Output of a DFT surrogate for possibly hypothetical materials (not simulated directly)

We ran ML-r2SCAN with HSE06 band edges on the VNi2Ga/ZnS(001) interface (remark: this method failed a lab check) and found that its electron barrier is 1.21 eV. When the V3Pd/O-terminated diamond(111) interface is calculated with ML-r2SCAN with HSE06 band edges (remark: this method failed a lab check), the electron barrier is 2.94 eV. When the Mo3Si/4H-SiC(0001) interface is calculated with ML-r2SCAN with HSE06 band edges (remark: this method failed a lab check), the electron barrier is 1.18 eV. When the YGa/Ga2AsP(001) interface is calculated with ML-r2SCAN with HSE06 band edges (remark: this method failed a lab check), the electron barrier is 0.80 eV. When the BaGe6/SiGe(001) interface is calculated with ML-r2SCAN with HSE06 band edges (remark: this method failed a lab check), the electron barrier is 0.78 eV. We ran ML-r2SCAN with HSE06 band edges on the PdSi/AlGaN2(10-10) interface (remark: this method failed a lab check) and found that its electron barrier is 1.64 eV. We ran ML-r2SCAN with HSE06 band edges on the Ta/AlN(0001) interface (remark: this method failed a lab check) and found that its electron barrier is 2.75 eV. When the YRh5/ZnS(001) interface is calculated with ML-r2SCAN with HSE06 band edges (remark: this method failed a lab check), the electron barrier is 1.03 eV. We ran ML-r2SCAN with HSE06 band edges on FeAl on AlGaN2(0001) (remark: this method failed a lab check) and found that its electron barrier is 1.43 eV. We ran ML-r2SCAN with HSE06 band edges on the ScSe/Ge(111) interface (remark: this method failed a lab check) and found that its electron barrier is 0.57 eV. When PtSb on α-Ga2O3(0001) is calculated with ML-r2SCAN with HSE06 band edges (remark: this method failed a lab check), the electron barrier is 1.93 eV. We ran ML-r2SCAN with HSE06 band edges on the ScPt3/Ga2AsP(110) interface (remark: this method failed a lab check) and found that its electron barrier is 1.01 eV. When the HfZn2/O-terminated diamond(110) interface is calculated with ML-r2SCAN with HSE06 band edges (remark: this method failed a lab check), the electron barrier is 3.43 eV. When the Pd5In3/ZnO(000-1) interface is calculated with ML-r2SCAN with HSE06 band edges (remark: this method failed a lab check), the electron barrier is 0.44 eV. When the ZrAs/SiGe(001) interface is calculated with ML-r2SCAN with HSE06 band edges (remark: this method failed a lab check), the electron barrier is 0.50 eV. When the Ti4P3/InGaP2(110) interface is calculated with ML-r2SCAN with HSE06 band edges (remark: this method failed a lab check), the electron barrier is 0.78 eV.